Machine-learning estimates, not calculations

Compound	Space group	System	Method	Remark	Result
SiGe, ordered as zinc blende (the real alloy is random)	-	Be on Ge's site next to interstitial K	surrogate HSE06	-	binding energy (positive if they attract) (Be_Ge(-2) + K_i(+1) → Be_Ge–K_i(-1)) 0.87 eV
bixbyite Y2O3	-	complex of a N_O substitution and S at an O site	estimated HSE06	-	binding energy when E_F lies at mid-gap 0.12 eV
monoclinic ZrO2	P21/c	Ag_Zr substitutional defect with a single Cl atom replacing O as its nearest neighbour	ML-predicted HSE06	shallow levels aren't counted	+3/+1 level relative to the VBM 0.69 eV
2H-MoS2	P63/mmc	substitutional Ga on the Mo sublattice paired with P at a S site	ML-HSE06	shallow levels aren't counted	distance of the -2/-3 level below the conduction band 0.36 eV